Surrogate-model predictions

{"compound": "P2/c InNbO4(110) on R-3 ZnTiO3(10-14)", "method": "ML-r²SCAN+rVV10", "interfacial work of separation [J/m²]": 1.69}
{"compound": "P4/mcc niobium tetratelluride (110)/Fm-3m silver(110) interface", "method": "ML-r²SCAN+rVV10", "interfacial work of separation [J/m²]": 1.03}
{"compound": "Cmce gallium(001)/P6_3/mmc Pm(0001) interface", "method": "ML-r²SCAN+rVV10", "interfacial work of separation [J/m²]": 2.53}
{"compound": "P-3m1 tantalum hemicarbide (01-11)/R-3m PtCoO2(01-12) interface", "method": "ML-r²SCAN+rVV10", "interfacial work of separation [J/m²]": 3.34}
{"compound": "Zn(0001) on GaN(10−10) (wurtzite structure)", "method": "ML-r²SCAN+rVV10", "remark": "this method failed its lab check", "interfacial work of separation [J/m²]": 1.32}
{"compound": "Pnma tin selenide (100)/R3c BiAlO3(11-20) interface", "method": "ML-r²SCAN+rVV10", "interfacial work of separation [J/m²]": 0.66}
{"compound": "Fm-3m HfN(100) on Fm-3m Rh(100)", "method": "ML-r²SCAN+rVV10", "interfacial work of separation [J/m²]": 3.98}
{"compound": "Fm-3m cobalt disilicide (111)/C2/m scandium disilicate (110) interface", "method": "ML-r²SCAN+rVV10", "remark": "this method failed a lab check: work of separation", "interfacial work of separation [J/m²]": 0.93}
{"compound": "I4_1/amd tin(100)/Pm-3m rubidium calcium fluoride (110) interface", "method": "ML-r²SCAN+rVV10", "remark": "this method failed a lab check: work of separation", "interfacial work of separation [J/m²]": 0.46}
{"compound": "P-3m1 titanium ditelluride (0001)/Cmmm Nb5B6(010) interface", "method": "ML-r²SCAN+rVV10", "interfacial work of separation [J/m²]": 2.14}
{"compound": "P-6m2 zirconium monotelluride (10-11)/Im-3m iron(110) interface", "method": "ML-r²SCAN+rVV10", "interfacial work of separation [J/m²]": 2.95}
{"compound": "Fm-3m LaSe(100) on R-3 Ba2BiSbO6(01-12)", "method": "ML-r²SCAN+rVV10", "remark": "this method failed a lab check: work of separation", "interfacial work of separation [J/m²]": 1.09}